Machine-learning estimates, not calculations

{"formula": "α2-Ti₃Al(0001)/fluorite ThO₂(110) junction", "xc": "surrogate r2SCAN+rVV10", "remark": "this method failed a lab check: work of separation", "interfacial work of separation [J m⁻²]": 1.62}
{"formula": "hexagonal Hf₂S(101̄0)/rhombohedral CuInO₂(011̄2) junction", "xc": "surrogate r2SCAN+rVV10", "remark": "this method failed a lab check: work of separation", "interfacial work of separation [J m⁻²]": 2.59}
{"formula": "VSi-ended V₃Si(001) with a Be(0001) overlayer", "xc": "surrogate r2SCAN+rVV10", "remark": "this method has passed no lab check, and failed one on pairs that react", "interfacial work of separation [J m⁻²]": 3.46}
{"formula": "cubic LaRu₂(100)/SnSe(010) [Cmcm] junction", "xc": "surrogate r2SCAN+rVV10", "remark": "this method failed a lab check: work of separation", "interfacial work of separation [J m⁻²]": 1.72}
{"formula": "fcc Pt(100)/bcc Ra(110) junction", "xc": "surrogate r2SCAN+rVV10", "interfacial work of separation [J m⁻²]": 3.08}
{"formula": "P4/mbm V3B2(100) on Pm-3m HoHg(100)", "xc": "surrogate r2SCAN+rVV10", "interfacial work of separation [J m⁻²]": 3.64}
{"formula": "orthorhombic Ta₅B₆(010)/CrB-type TaB(010) junction", "xc": "surrogate r2SCAN+rVV10", "interfacial work of separation [J m⁻²]": 7.93}
{"formula": "orthorhombic AuSn₄(110)/chalcopyrite AgAlTe₂(101) junction", "xc": "surrogate r2SCAN+rVV10", "remark": "this method failed a lab check: work of separation", "interfacial work of separation [J m⁻²]": 0.6}
{"formula": "C2/m Hf2Te(001) on Cmcm HfSi2(001)", "xc": "surrogate r2SCAN+rVV10", "interfacial work of separation [J m⁻²]": 2.16}
{"formula": "Ti-ended CaTiO₃(010) with a Sr(001) overlayer", "xc": "surrogate r2SCAN+rVV10", "remark": "this method failed a lab check: a work of adhesion's change between two substrates", "interfacial work of separation [J m⁻²]": 1.73}
{"formula": "body-centered tetragonal In(001)/trigonal Sb₂Te(0001) junction", "xc": "surrogate r2SCAN+rVV10", "interfacial work of separation [J m⁻²]": 0.5}
{"formula": "trigonal GaAsO₄(0001)/trigonal MgBr₂(0001) junction", "xc": "surrogate r2SCAN+rVV10", "interfacial work of separation [J m⁻²]": 0.27}
{"formula": "cubic LaSn₃(110)/hexagonal Ru(0001) junction", "xc": "surrogate r2SCAN+rVV10", "interfacial work of separation [J m⁻²]": 2.75}
{"formula": "Pm-3m HoHg(111) on P-31c Ti3O(0001)", "xc": "surrogate r2SCAN+rVV10", "interfacial work of separation [J m⁻²]": 3.16}
{"formula": "tetragonal Zr₃Te(110)/fluorite-type HgF₂(100) junction", "xc": "surrogate r2SCAN+rVV10", "remark": "this method failed a lab check: work of separation", "interfacial work of separation [J m⁻²]": 6.11}
{"formula": "bcc Mo(111)/hexagonal BN(0001) junction", "xc": "surrogate r2SCAN+rVV10", "remark": "this method failed a lab check: work of separation", "interfacial work of separation [J m⁻²]": 0.55}
{"formula": "TiSi₂(010) [Cmcm]/rhombohedral AlF₃(011̄2) junction", "xc": "surrogate r2SCAN+rVV10", "remark": "this method failed a lab check: work of separation", "interfacial work of separation [J m⁻²]": 0.83}
{"formula": "cubic V₃Ge(110)/cubic RbCl(100) junction", "xc": "surrogate r2SCAN+rVV10", "remark": "this method failed a lab check: work of separation", "interfacial work of separation [J m⁻²]": 0.57}
{"formula": "I4/mmm NbGa3(112) on R-3m Sb2Te3(0001)", "xc": "surrogate r2SCAN+rVV10", "remark": "this method failed a lab check: work of separation", "interfacial work of separation [J m⁻²]": 0.84}
{"formula": "Pa-3 RuS2(100) on Cmcm AgCuS(010)", "xc": "surrogate r2SCAN+rVV10", "interfacial work of separation [J m⁻²]": 1.17}
{"formula": "fcc Au(100)/tetragonal Ca₄Sb₂O(001) junction", "xc": "surrogate r2SCAN+rVV10", "remark": "this method failed a lab check: work of separation", "interfacial work of separation [J m⁻²]": 1.47}
{"formula": "orthorhombic ZrSi(111)/marcasite-type NiSb₂(010) junction", "xc": "surrogate r2SCAN+rVV10", "interfacial work of separation [J m⁻²]": 1.56}
{"formula": "zinc-blende BeTe(110)/cubic Mg₂Sn(110) junction", "xc": "surrogate r2SCAN+rVV10", "interfacial work of separation [J m⁻²]": 0.32}
{"formula": "P-421c Pd4Se(001) on I-4 Cu2ZnSnS4(100)", "xc": "surrogate r2SCAN+rVV10", "remark": "this method failed a lab check: work of separation", "interfacial work of separation [J m⁻²]": 2.27}